Estimated by a model fitted to DFT

| crystal | functional | remark | work of separation [J/m^2] |
|---|---|---|---|
| Cmcm NbB(010) on R-3 BaSnF6(11-20) | ML-predicted r2SCAN+rVV10 | this method failed a lab check: work of separation | 2.66 |